Machine-learning estimates, not calculations

ML-predicted HSE06 hybrid DFT predicts that a K interstitial next to a Cu interstitial in monoclinic zirconia has a binding energy (positive if they attract) (Cu_i(+1) + K_i(+1) → Cu_i–K_i(+2)) of 0.04 eV.
ML-HSE06 hybrid DFT predicts that Mg on Al's site next to Si on N's site in wurtzite AlN in P63mc (remark: shallow levels aren't counted) has a transition level below conduction band (-1/-2) of 2.17 eV.
ML-HSE06 hybrid DFT gives a Co interstitial next to a Cl interstitial in cubic diamond (carbon) a binding energy (positive if they attract) (Cl_i(-1) + Co_i(0) → Cl_i–Co_i(-1)) of 1.79 eV.
ML-HSE06 hybrid DFT gives Cl on Se's site next to interstitial Cr in 2H-WSe2 in P63/mmc a binding energy (positive if they attract) (Cl_Se(0) + Cr_i(-1) → Cl_Se–Cr_i(-1)) of 0.78 eV.
ML-estimated r2SCAN meta-GGA gives diffusion of Si-site Sn via Si vacancies in silicon carbide in P6$_{3}$mc (4H, q = +1) a migration barrier of 6.5 eV.
ML-predicted HSE06 hybrid DFT gives I on O's site next to Zr on La's site in hexagonal La2O3 in P-3m1 (remark: shallow levels aren't counted) a transition level above valence band (+8/+6) of 0.02 eV.
ML-HSE06 hybrid DFT gives Ni on the Ga site next to Al on the Ga site in β-gallium oxide (remark: shallow levels aren't counted) a transition level above valence band (+1/0) of 1.06 eV.
ML-estimated HSE06 hybrid DFT gives a N interstitial next to B on the Hf site in polar orthorhombic hafnium oxide in Pca2$_{1}$ (remark: shallow levels aren't counted) a transition level above valence band (-3/-4) of 5.65 eV.
ML-estimated HSE06 hybrid DFT gives P on S's site next to interstitial Li in 2H-WS2 in P63/mmc a binding energy (positive if they attract) (P_S(-1) + Li_i(+1) → P_S–Li_i(0)) of 0.64 eV.
estimated HSE06 hybrid DFT gives a vacancy of Si next to interstitial Li in Si2N2O in Cmc21 a binding energy (positive if they attract) (Fermi level at the valence band's top) of -0.21 eV.
surrogate HSE06 hybrid DFT gives Be on Sn's site next to interstitial Mn in rutile SnO2 in P42/mnm (remark: shallow levels aren't counted) a transition level above valence band (+1/0) of 2.27 eV.
ML-estimated HSE06 hybrid DFT predicts that a Co interstitial next to Te on the O site in wurtzite zinc oxide in P6$_{3}$mc has a binding energy (positive if they attract) (between neutral defects) of 0.16 eV.
ML-r2SCAN meta-GGA gives S hopping between interstitial positions in zinc telluride in F$\bar{4}$3m (zinc-blende, q = +2) a migration barrier of 0.66 eV.
ML-HSE06 hybrid DFT predicts that Si on the Mo site next to C on the S site in 2H-molybdenum disulfide has a binding energy (positive if they attract) (C_S(0) + Si_Mo(0) → C_S–Si_Mo(0)) of 0.81 eV.
estimated HSE06 hybrid DFT gives a Cu interstitial next to an O-site vacancy in cubic yttrium oxide in Ia$\bar{3}$ (remark: shallow levels aren't counted) a transition level below conduction band (0/-1) of 0.67 eV.
surrogate HSE06 hybrid DFT predicts that Sc on the Si site next to Mg on the Si site in zircon (ZrSiO$_{4}$) has a binding energy (positive if they attract) (Mg_Si(0) + Sc_Si(0) → Mg_Si–Sc_Si(0)) of 0.9 eV.